Estimated by a model fitted to DFT

With estimated r2SCAN+rVV10, we obtain for trigonal Sb2Te(0001) on hexagonal Nb2AlC(0001) a W_sep of 2.23 J/m².
With estimated r2SCAN+rVV10, we obtain for hexagonal Ti2InN(0001) on cubic Fe4N(110) a W_sep of 4.73 J/m².
Calculations on face-centered cubic Pt(100) on cubic SrHg(111) with estimated r2SCAN+rVV10 yield a W_sep of 3.12 J/m².
Calculations on P6/mmm YSi2(10-10) on P63/mmc TlInS2(0001) with estimated r2SCAN+rVV10 (remark: this method failed a lab check: work of separation) yield a W_sep of 0.36 J/m².
With estimated r2SCAN+rVV10, we obtain for cubic SrHg(100) on tetragonal Nb3Si2(100) a W_sep of 2.07 J/m².
Calculations on tetragonal NbRu(111) on orthorhombic Ru5Si3(110) with estimated r2SCAN+rVV10 yield a W_sep of 5.23 J/m².
Calculations on Im-3m Mo(110) on Im-3m W(100) with estimated r2SCAN+rVV10 yield a W_sep of 5.98 J/m².
Calculations on hexagonal TiB2(10-11) on orthorhombic Nb2B3(111) with estimated r2SCAN+rVV10 yield a W_sep of 3.57 J/m².
With estimated r2SCAN+rVV10, we obtain for CdI2-type PdTe2(0001) on cubic GaAs(110) (remark: this method failed a lab check: work of separation) a W_sep of 0.36 J/m².
Calculations on cubic LaNi2(100) on rhombohedral Ni3C(11-23) with estimated r2SCAN+rVV10 yield a W_sep of 3.8 J/m².
Calculations on hexagonal Ta2GaC(0001) on monoclinic TaTe2(20-1) with estimated r2SCAN+rVV10 yield a W_sep of 1.79 J/m².
With estimated r2SCAN+rVV10, we obtain for Sc(0001) bonded to Ga2O3(010) (β-gallia type) (remark: this method failed a lab check: a work of adhesion's change between two substrates) a W_sep of 4.22 J/m².
With estimated r2SCAN+rVV10, we obtain for tetragonal TiH2(101) on tetragonal Ta2Ni(211) a W_sep of 3.52 J/m².
Calculations on body-centered cubic Nb(110) on CsCl-type ErMg(110) with estimated r2SCAN+rVV10 yield a W_sep of 2.94 J/m².
With estimated r2SCAN+rVV10, we obtain for P21/c MoO2(010) on P4/mmm BaNb4O6(001) a W_sep of 1.49 J/m².
With estimated r2SCAN+rVV10, we obtain for Fd-3m YIr2(110) on Fm-3m LaMg3(110) a W_sep of 3.47 J/m².
Calculations on cubic Fe(100) on cubic InP(110) with estimated r2SCAN+rVV10 (remark: this method failed a lab check: work of separation) yield a W_sep of 2.42 J/m².
Calculations on P6422 TaSi2(0001) on Fm-3m SrF2(111) with estimated r2SCAN+rVV10 (remark: this method failed a lab check: work of separation) yield a W_sep of 0.78 J/m².
Calculations on cubic PbS(100) on defect chalcopyrite ZnIn2Te4(001) with estimated r2SCAN+rVV10 yield a W_sep of 0.62 J/m².
With estimated r2SCAN+rVV10, we obtain for β-Co(110) on t-HfO2(001) (remark: this method failed a lab check: work of separation) a W_sep of 1.59 J/m².
Calculations on Mo(110) bonded to rock salt-type LiCl(110) with estimated r2SCAN+rVV10 (remark: this method failed a lab check: a work of adhesion's change between two substrates) yield a W_sep of 0.78 J/m².
With estimated r2SCAN+rVV10, we obtain for P63/mmc Hf(0001) on Pnma YScO3(100) (remark: this method failed a lab check: work of separation) a W_sep of 2.4 J/m².
Calculations on tetragonal TaAs(101) on hexagonal CdS(10-10) with estimated r2SCAN+rVV10 (remark: this method failed a lab check: work of separation) yield a W_sep of 1.16 J/m².
Calculations on hexagonal TaSi2(0001) on cubic GaAs(100) with estimated r2SCAN+rVV10 (remark: this method failed a lab check: work of separation) yield a W_sep of 1.97 J/m².